These calculated values have been blurred a little, so none is exact.

With the approximate r²SCAN functional, the unrelaxed work of separation for largely disordered NbY on top of alumina, interfacial oxygen 4.5 nm⁻² (remark: a learned potential made the glass) works out to 2.91 J/m².
Within approximate r2SCAN with HSE06 band edges, the electron barrier for the nickel diarsenide/c-BN (110) metal-semiconductor junction (remark: this method failed its lab check) comes to about 3.4 eV.
Based on approximate r2SCAN+rVV10, the work of separation for CuZn (110) deposited on B-terminated rhenium diboride (0001) is estimated at 2.2 J/m².
For Ga on Si's site next to interstitial Si in diamond cubic Si (Fd-3m) (remark: Ga_Si–Si_i(+1) has rearranged away from the named sites), we find the approximate HSE06 binding energy (positive if they attract) (between neutral defects) to be about 2.3 eV.
In approximate r2SCAN+rVV10 with HSE06 band edges, the valence offset (film less substrate) associated with tetragonal copper zinc germanium sulfide (110) covered by cubic ScPtSb (110) is 1.58 eV.
Next is the tetragonal scandium vanadate (101)/cubic barium oxide (100) interface, where approximate r2SCAN+rVV10 puts the work of separation at about 0.60 J/m².
For antimony (0001) deposited on aluminum fluoride (11−20) (remark: this method failed a lab check: a work of adhesion's change between two substrates), the work of separation expected from approximate r2SCAN+rVV10 is 0.13 J/m².
For the Zn-Bi pair (ZnSi–BiSi) in diamond cubic Si, we find the approximate HSE06 binding energy (positive if they attract) (between neutral defects) to be about 1.4 eV.
System: the B-B pair (BMg–BMg) in B1 MgO; functional: approximate PBE0; transition level above valence band (+2/0): about 4.6 eV.
Going by approximate r2SCAN (VASP, relaxed), the segregation energy from the bulk for C for Si in plane 3 (site 1, with 4 Si as neighbours) at a contact of amorphous Ti0.50Si0.50 on Si, wide sample 10 should be -0.18 eV.
As for migration of the Ni interstitial in θ-Al2O3 (charge state 0), the upper bound on the migration barrier (in all three dimensions) with approximate r²SCAN comes out at 2.27 eV.
